Surrogate-model predictions

Cmcm SrSn(111) on Pm-3m FeRh(100) / ML-r2SCAN+rVV10 / work of separation (WoS): 2.38 J/m^2
TmAu(100) (Pm3̄m)/BaHBr(001) (P4/nmm) / ML-r2SCAN+rVV10 (remark: this method failed a lab check: work of separation) / work of separation (WoS): 0.62 J/m^2
Sr(111) on N-ended Ta2N(11−21) (ε-Fe2N structure) / ML-r2SCAN+rVV10 (remark: this method has passed no lab check, and failed one on pairs that react) / interfacial cleavage energy: 1.64 J/m^2
Hf₃Si₂(110) (P4/mbm)/LaOF(100) (P4/nmm) / ML-r2SCAN+rVV10 (remark: this method failed a lab check: work of separation) / work of separation (WoS): 1.61 J/m^2
CoAl(100) (Pm3̄m)/NaCl(100) (Fm3̄m) / ML-r2SCAN+rVV10 (remark: this method failed a lab check: work of separation) / work of separation (WoS): 0.89 J/m^2
AgScO₂(0001) (R3̄m)/SrMoO₄(001) (I4₁/a) / ML-r2SCAN+rVV10 / work of separation (WoS): 0.66 J/m^2
ScSb(100) (Fm3̄m)/Ta₃AlC₂(0001) (P6₃/mmc) / ML-r2SCAN+rVV10 / work of separation (WoS): 2.72 J/m^2
CoAl₂O₄(100) (Fd3̄m)/PbTiO₃(100) (P4mm) / ML-r2SCAN+rVV10 / work of separation (WoS): 2.23 J/m^2
ScAs(100) (Fm3̄m)/Ba₃Nb₂O₈(011̄2) (R3̄m) / ML-r2SCAN+rVV10 (remark: this method failed a lab check: work of separation) / work of separation (WoS): 1.03 J/m^2
Ca(100) (Fm3̄m)/TiN(100) (Fm3̄m) / ML-r2SCAN+rVV10 / work of separation (WoS): 0.95 J/m^2
W₅Si₃(110) (I4/mcm)/CaMoO₄(112) (I4₁/a) / ML-r2SCAN+rVV10 (remark: this method failed a lab check: work of separation) / work of separation (WoS): 1.3 J/m^2
BaNb₇O₉(001) (P4/mmm)/W(100) (Im3̄m) / ML-r2SCAN+rVV10 / work of separation (WoS): 2.59 J/m^2
TmIn₃(100) (Pm3̄m)/TaGe₂(101̄0) (P6₂22) / ML-r2SCAN+rVV10 / work of separation (WoS): 2.34 J/m^2
Pnma LaBO3(101) on Pm-3m Sr3BiN(100) / ML-r2SCAN+rVV10 / work of separation (WoS): 1.18 J/m^2
Cr₃C₂(101) (Pnma)/SmRh(110) (Pm3̄m) / ML-r2SCAN+rVV10 / work of separation (WoS): 3.24 J/m^2
Mg(0001) on a Cu₂O(111) substrate / ML-r2SCAN+rVV10 (remark: this method failed a lab check: a work of adhesion's change between two substrates) / interfacial cleavage energy: 2.34 J/m^2
MgAu(110) (Pm3̄m)/CdS(100) (F4̄3m) / ML-r2SCAN+rVV10 (remark: this method failed a lab check: work of separation) / work of separation (WoS): 1.23 J/m^2
Ba₃SnO(100) (Pm3̄m)/FePt(100) (P4/mmm) / ML-r2SCAN+rVV10 / work of separation (WoS): 2.25 J/m^2
Nb(100) (Im3̄m)/NaTlO₂(101̄4) (R3̄m) / ML-r2SCAN+rVV10 (remark: this method failed a lab check: work of separation) / work of separation (WoS): 4.27 J/m^2
MnAs(101̄0) (P6₃/mmc)/Li₃Sb(100) (Fm3̄m) / ML-r2SCAN+rVV10 (remark: this method failed a lab check: work of separation) / work of separation (WoS): 1.02 J/m^2
Ir₃Si(001) (I4/mcm)/ZnTe(110) (F4̄3m) / ML-r2SCAN+rVV10 (remark: this method failed a lab check: work of separation) / work of separation (WoS): 1.92 J/m^2
Pd₂Si(112̄1) (P6̄2m)/ScPt₃(111) (Pm3̄m) / ML-r2SCAN+rVV10 / work of separation (WoS): 3.54 J/m^2
Sr₂GeSe₄(100) (Ama2)/Ag₂O₃(010) (Fdd2) / ML-r2SCAN+rVV10 / work of separation (WoS): 1.69 J/m^2
Sc₃InN(100) (Pm3̄m)/Pt(100) (Fm3̄m) / ML-r2SCAN+rVV10 / work of separation (WoS): 5.1 J/m^2